Surrogate-model predictions

estimated r2SCAN+rVV10 run on P4/nmm InBi (001)/R-3m BaTiF6 (01-12) junction (remark: this method failed a lab check: work of separation) finished: W_sep = 0.3 J m-2
estimated r2SCAN+rVV10 run on I4/mcm CuAl2(101) on Fm-3m ThN(100) finished: W_sep = 2 J m-2